Surrogate-model predictions

Formula & Theory & Remark & Interfacial work of separation [J/m²] \\
\hline
hexagonal Na3As(10-10)/rhombohedral Ga2O3(0001) & estimated r²SCAN+rVV10 & - & 2 \\
C2/m NbAs2(001) on R-3c RhF3(01-12) & estimated r²SCAN+rVV10 & this method failed a lab check: work of separation & 3 \\
rhombohedral SrNiF6(11-20)/cubic BeS(111)B & estimated r²SCAN+rVV10 & - & 1.42 \\
Ta(110)/Sc2Si2O7(110) interface & estimated r²SCAN+rVV10 & this method failed a lab check: a work of adhesion's change between two substrates & 1.58 \\
Pb(001)/HfSiO4(100) interface & estimated r²SCAN+rVV10 & this method failed a lab check: a work of adhesion's change between two substrates & 0.42 \\
tetragonal MoSi2(001)/D03 LaMg3(111) & estimated r²SCAN+rVV10 & - & 2.91 \\
fcc Al(110)/tetragonal AlInAs2(100) [zincblende (110)] & estimated r²SCAN+rVV10 & this method failed a lab check: work of separation & 1.11 \\
hexagonal LaZn5(10-10)/chalcopyrite MgGeAs2(110) & estimated r²SCAN+rVV10 & this method failed a lab check: work of separation & 1.96 \\
orthorhombic NiSi(111)/cubic PdCu3(110) & estimated r²SCAN+rVV10 & - & 3.94 \\
cubic InP(100)/cubic TiPtGe(100) & estimated r²SCAN+rVV10 & - & 3.09 \\
rock-salt TbTe(100)/hexagonal LaCu2(0001) & estimated r²SCAN+rVV10 & - & 1.43 \\
Pd(001)/Hf-ended HfB2(0001) interface & estimated r²SCAN+rVV10 & this method has passed no lab check, and failed one on pairs that react & 5.95 \\
P4/mmm MnPt(101) on P63/mmc Co(0001) & estimated r²SCAN+rVV10 & - & 4.01 \\
Pm-3m Cu3Au(111) on P6/mmm MgB2(10-10) & estimated r²SCAN+rVV10 & - & 2.9 \\
cubic V3Sb(110)/cubic BaMoO3(110) & estimated r²SCAN+rVV10 & - & 3.4 \\
fcc Au(110)/fcc Cu(100) & estimated r²SCAN+rVV10 & - & 2.81 \\